Machine-learning estimates, not calculations

monoclinic HfO2, Nb–Be defect pair (Nb_{Hf}–Be_{i}) by estimated HSE06 => pairing energy (> 0 is attractive) for Fermi level at the conduction band minimum 0.14 eV
4H-CSi in P63mc, vacancy-assisted diffusion of substitutional Bi on Si sites, 1- charge state by surrogate r2SCAN => migration barrier 4.31 eV